Within ML-r2SCAN+rVV10 with HSE06 band edges, Im-3m Fe(111) on I-42d ZnSnSb2(110) (remark: this method failed a lab check) is found to have a barrier height Φ_Bn of 0.27 eV.

an Ag(100) (Fm-3m)/InGa3N4(010) (Cm) [wurtzite (11-20)] Schottky contact was studied in ML-r2SCAN+rVV10 with HSE06 band edges (remark: this method failed a lab check), where its barrier height Φ_Bn equals 0.56 eV.